{"formula": "Zr3Nb on top of a-SiO2", "xc": "ML-DFT (r2SCAN)", "remark": "a learned potential made the glass; this method failed a lab check", "effective work function (EWF) [eV]": 3.68}
{"formula": "TiN on amorphous HfO2 with 2 O/nm² between them", "xc": "ML-DFT (r2SCAN)", "remark": "a learned potential made the glass; this method failed a lab check", "effective work function (EWF) [eV]": 4.24}
{"formula": "PdV on top of a-HfSiO4, with 2 interfacial O atoms per nm²", "xc": "ML-DFT (r2SCAN)", "remark": "a learned potential made the glass; this method failed a lab check", "effective work function (EWF) [eV]": 4.63}
{"formula": "Hf3W on amorphous ZrO2", "xc": "ML-DFT (r2SCAN)", "remark": "a learned potential made the glass; this method failed a lab check", "effective work function (EWF) [eV]": 3.69}